Surrogate-model predictions

When the hafnium-tungsten pair (Hf_In–W_Zn) in InGaZnO₄ (space group P2/m, No. 10) (an ordered alloy) is calculated with estimated HSE06 (remark: shallow levels aren't counted), the transition level above valence band (+5/+4) is 1.36 eV. When the gallium-fluorine pair (Ga_Sb–Fᵢ) in GaSb is calculated with ML-HSE06 (remark: shallow levels aren't counted), the transition level above valence band (-1/-3) is 0.71 eV. We ran ML-HSE06 on the nickel-tungsten pair (Ni_B–W_B) in BN (space group F4̄3m, No. 216) (remark: shallow levels aren't counted) and found that its transition level above valence band (+1/0) is 2.98 eV. When the copper-nitrogen pair (Cu_Ga–N_O) in β-Ga₂O₃ (space group C2/m, No. 12) is calculated with surrogate HSE06 (remark: shallow levels aren't counted), the transition level above valence band (-2/-3) is 3.75 eV. When the gold-germanium pair (Au_C–Ge_C) in 4H-SiC is calculated with estimated HSE06 (remark: shallow levels aren't counted), the transition level above valence band (0/-1) is 1.56 eV. When the tin-zirconium pair (Sn_Al–Zr_Al) in AlN is calculated with estimated HSE06 (remark: shallow levels aren't counted), the transition level above valence band (+2/0) is 3.65 eV. We ran ML-estimated HSE06 on the sulfur-chromium pair (S_O–Crᵢ) in low quartz (SiO₂) (remark: shallow levels aren't counted) and found that its transition level above valence band (+2/+1) is 2.58 eV. We ran ML-estimated HSE06 on the lanthanum-vacancy pair (La_Hf–V_Hf) in monoclinic HfO₂ (space group P2₁/c, No. 14) (remark: shallow levels aren't counted) and found that its transition level above valence band (-3/-5) is 2.56 eV. When Br on O's site next to C on Al's site in alpha-Al2O3 (space group R-3c) is calculated with ML-predicted HSE06 (remark: shallow levels aren't counted), the transition level above valence band (-2/-4) is 6.69 eV. When Be on C's site next to Pt on C's site in C (space group Fd-3m) is calculated with ML-predicted HSE06 (remark: shallow levels aren't counted), the transition level above valence band (0/-1) is 3.05 eV. We ran estimated HSE06 on S on O's site next to interstitial Ni in HfSiO4 (space group I41/amd) (remark: shallow levels aren't counted) and found that its transition level above valence band (+2/+1) is 2.72 eV. When the rhenium-yttrium pair (Re_Zr–Y_Zr) in HfZrO₄ (space group Pc, No. 7) (an ordered alloy) is calculated with surrogate HSE06 (remark: shallow levels aren't counted), the transition level above valence band (-1/-2) is 4.7 eV. We ran surrogate HSE06 on the vacancy-chromium pair (V_Ga–Crᵢ) in GaN (remark: shallow levels aren't counted) and found that its transition level above valence band (0/-1) is 2.06 eV. When the magnesium-sodium pair (Mg_Ga–Na_Ga) in GaAs is calculated with estimated HSE06 (remark: shallow levels aren't counted), the transition level above valence band (-1/-2) is 0.42 eV.